Read every value below as a machine-learned estimate of what the stated method would give, not as a calculation or measurement. Some random noise has been added.

The film-substrate work of separation (including relaxation, with the impurity remaining on the surface where it is more stable) obtained with ML-estimated r2SCAN+rVV10 for the cobalt(0001)-on-tungsten disilicide (001) interface carrying O at 0.58 monolayer coverage (remark: this method has passed no lab check, and failed one on pairs that react) is 1.51 J/m^2.
ML-estimated DFT-r2SCAN | a single Nb interstitial at the junction of ScGa₃ and silicon(110) (remark: an idealized interface) | interface segregation energy | -1.78 eV
Here the binding energy (positive if they attract) (between neutral defects) for the (Au$_\text{Mo}$–Cu$_\text{i}$) defect complex in 2H-molybdenum disulphide (P6$_3$/mmc) is given by ML-estimated DFT-HSE06 as 0.93 eV.
For the Ni–B complex (NiGa–BGa) in wurtzite gallium nitride, ML-estimated DFT-HSE06 gives the pairing energy (neutral defects, energy cost of separating the pair) as 1.12 eV.
The table lists the ML-estimated DFT-HSE06 binding energy for neutral pair from neutral constituents (> 0 is attractive) for a substitutional Sn dopant adjacent to Cu at an interstitial site in Ge as -0.1 eV.
Using ML-estimated DFT-r2SCAN, we find that the impurity-modified work of separation for antimony(0001) on Zr-ended zirconium diboride (0001) with 11.5 atoms of B per square nanometre trapped beneath the film (remark: not checked against measurements) is about 1.1 J/m^2.
The ML-estimated r2SCAN+rVV10 data give the work of separation (relaxed, with the impurity staying on whichever surface gives the lower energy) for an overlayer of ruthenium aluminide (110) on Hf-ended strontium hafnate (101) with 9.0e14 atoms/cm² of O at the buried interface (remark: this method failed a lab check: a work of adhesion's change between two substrates) as about 1.4 J/m^2.
Q: What is the ML-estimated r2SCAN+rVV10 separation energy per unit area (after relaxation, impurity kept on the side that minimizes the energy) for the cobalt aluminide (110)/C54-type titanium disilicide (111) boundary decorated with 12.2 atoms/nm² of H (remark: this method has passed no lab check, and failed one on pairs that react)? A: about 1.6 J/m^2.
For a phosphorus–boron defect pair (P_Ge–B_i) in zinc-blende Si0.5Ge0.5 (atomically ordered alloy), ML-estimated DFT-HSE06 gives the pair binding energy (neutral defects, energy cost of separating the pair) as 1.80 eV.
Turning to a lanthanum-on-zinc substitution adjacent to a beryllium-on-zinc substitution (La_Zn–Be_Zn) in wurtzite ZnO, the ML-estimated DFT-HSE06 binding energy (positive if they attract) (between neutral defects) amounts to 0.9 eV.
The ML-estimated DFT-HSE06 data give the incremental binding energy (separate cluster and interstitial minus the combined complex, all neutral) for Ta at an interstitial site bound to the vacancy-dopant cluster SeV in Ge (germanium) as 2.8 eV.
The table lists the ML-estimated DFT-r2SCAN separation energy per unit area (after relaxation, impurity kept on the side that minimizes the energy) for CuAu(101) on molybdenum dioxide (1̄01) with 2.8 B atoms per square nanometre trapped beneath the film (remark: not checked against measurements) as 0.9 J/m^2.
When the (Hf_i + Te_O) complex in α-stannous oxide (P4/nmm, tetragonal) is treated with ML-estimated DFT-HSE06, the pair binding energy for neutral defects (energy released on pairing) is -0.5 eV.
Modelling Na at an interstitial site next to Pt at an interstitial site in 2H-aluminum nitride with ML-estimated DFT-HSE06, one finds that the binding energy Eb for neutral defects (positive = bound) is about 2.55 eV.
Density functional theory with ML-estimated DFT-r2SCAN puts the segregation energy for the strontium monosilicide/silicon(110) heterointerface hosting substitutional Be on the Si site (remark: an idealized interface) at -1.66 eV.
Turning to Sb on the Se sublattice in the first coordination shell of the Al-on-Mo substitution in single-layer molybdenum diselenide, the ML-estimated DFT-HSE06 binding energy (separated minus paired, all defects neutral) amounts to 0.7 eV.
